# Estimates from a network trained on simulations for possibly hypothetical materials (not calculations)

RbKGeSe2S (C2/m), point defect H_i | ML-DD-RSH-CAM (remark: further charges may be stable) | transition level above valence band (+1/0): 2.39 eV